Estimates, from a fitted model

# ML-estimated melting point [K]; ML-estimated Debye temperature [K]
Rb₃Bi₂As₃O₁₂ is 1165, 266
Gd6Ir2Sn is 1502, 182
CuBi(AsSe₃)₂ is 766, 175
LuSeBr is 1574, 168
Cd₂Cu₂.₂Co₀.₈H₄C₄N₆O₄ is 778, 274
Ge3Pd5 is 1272, 260
Co₉Ho₂₆Rh₈ is 1178, 192
Ge₃Nb is 1514, 445
Ba₃Zr₄Rh₃Ga₆ is 1408, 226
BiBrCl4 is 413, 124
SnPt₄O₃ is 1431, 234
TaTlCu4AsSe6 is 984, 187
TiGd₃ is 1394, 195
CoGdO3 is 2041, 463
Hf₅Si₃ is 2824, 354
HAg is 696, 233
Na₁₀Tm₃Hf₂As₉ is 1447, 246
SbF₅ is 374, 234
K₃InBr₆ is 795, 137
Pt₃Ga₅ is 1229, 257
Rb₁.₅₆Cs₀.₄₄TeBr₆ is 932, 126
Nd₂Cr₃Ge₅ is 1454, 295
RuS₁.₇₆₄O₀.₁₉₆ is 1715, 521
CdReSe₃ is 1268, 207